Estimated by a model fitted to DFT

## quartz (SiO2) [P3221], nearest-neighbour pair of Y on the Si sublattice and Sc substituting for Si
estimated HSE06 results
remark: shallow levels aren't counted
transition level for 0/-1 relative to the VBM: 2.02 eV